{"compound": "In0.375Al0.625N/Al0.1875Ga0.8125N on ZnO(0001)", "method": "ML-HSE06 with spin–orbit coupling", "remark": "this method failed a lab check", "E_c(Al0.1875Ga0.8125N) - E_c(In0.375Al0.625N) [eV]": 0.51}
{"compound": "Mo2Ta3C2", "space_group": "C2/m", "system": "neutral C vacancy, C-rich", "method": "ML-r²SCAN", "defect formation enthalpy ΔH_f [eV]": 2.08}
{"compound": "C14H17NO5", "space_group": "P21", "method": "ML-r²SCAN", "elastic shear modulus [GPa]": 5.5}
{"compound": "W6Cr5Fe", "space_group": "Immm", "method": "ML-r²SCAN", "formation enthalpy [eV atom⁻¹]": 0.19}
{"compound": "Ag5AsS4F2(010) surface", "space_group": "Amm2", "system": "from the bulk band edges", "method": "ML-HSE", "ionization potential [eV]": 6.43}
{"compound": "Ir3Ag on amorphous HfO2 with 4.5 O/nm² between them", "method": "ML-r²SCAN", "remark": "a learned potential made the glass; this method failed a lab check", "WF_eff [eV]": 5.38}
{"compound": "zinc pertechnetate", "space_group": "P-3m1", "method": "ML-r²SCAN+rVV10", "electron band mass [m_e]": 4.2}
{"compound": "junction between SrHf0.75Sn0.25O3 and Ba0.5Pb0.5ZrO3 grown on Ba0.5Ca0.5SnO3(001)", "method": "an ML model of a dielectric-dependent hybrid with spin–orbit coupling", "remark": "this method failed a lab check", "E_v(SrHf0.75Sn0.25O3) - E_v(Ba0.5Pb0.5ZrO3) [eV]": -1.11}
{"compound": "La6Sb3Se2S", "space_group": "C2/m", "method": "ML-r²SCAN", "ρ(300 K) [μΩ cm]": 33.6}
{"compound": "AgIn2PSe2", "space_group": "I-4m2", "system": "C incorporated on the P sublattice", "method": "ML-r²SCAN+rVV10 with HSE06 band edges", "remark": "further charges may be stable", "(0/1−) defect level above the top of the valence band [eV]": 0.05}
{"compound": "Nb (110) on top of V-terminated V3Si (111)", "method": "ML-r²SCAN+rVV10", "remark": "this method failed a lab check", "work of separation [J m-2]": 4.29}
{"compound": "RbNa2AuTe2", "space_group": "Pnnm", "method": "ML-HSE", "ion-clamped dielectric constant": 4.71}
{"compound": "amorphous As52Ta48 oxide", "method": "ML-HSE", "remark": "a learned potential made the glass", "estimated E_g including tail states [eV]": 4.54}
{"compound": "SiGe (110)–Y2In interface", "method": "ML-r²SCAN", "interface energy [J m-2]": -0.81}
{"compound": "MgIrIn2", "space_group": "P21/c", "system": "Mg migration by the interstitial mechanism, path: the easiest", "method": "ML-r²SCAN on a learned potential's paths", "E_m [eV]": 0.60}
{"compound": "Gd2Hf2O7", "space_group": "Fd-3m", "method": "ML-r²SCAN", "compression modulus [GPa]": 182}
{"compound": "Ag2SnTe2Se", "space_group": "Cmc21", "system": "Te vacancy, in the growth that favours it most", "method": "ML-r²SCAN+rVV10 with HSE06 band edges", "remark": "further charges may be stable", "E_form (E_F at midgap) [eV]": 0.97}
{"compound": "non-crystalline Ge15P15In4Se66", "method": "ML-r²SCAN", "remark": "a learned potential made the glass", "ε(0)": 9.6}
{"compound": "C14H12N2O4Ba", "space_group": "P-1", "method": "ML-r²SCAN+rVV10", "estimated VBM–CBM gap [eV]": 3.12}
{"compound": "Pb (001) on top of ThO2 (111)", "method": "ML-r²SCAN+rVV10 with HSE06 band edges", "Schottky barrier to the conduction band [eV]": 2.60}
{"compound": "AgMnAs2O7", "space_group": "C2", "method": "ML-r²SCAN+U and HSE06", "ion-clamped dielectric constant": 4.24}
{"compound": "non-crystalline Ge18Si16S66", "method": "ML-r²SCAN+D3", "remark": "a learned potential made the glass", "energy of formation [eV atom⁻¹]": -0.44}
{"compound": "non-crystalline Si14S5Se62Te19", "method": "ML-HSE", "remark": "a learned potential made the glass", "estimated electronic gap not counting tail states [eV]": 1.99}
{"compound": "Si (110)–Sc5Si3 interface, with Bi segregated at the interface", "method": "ML-r²SCAN", "interface energy [J m-2]": 0.82}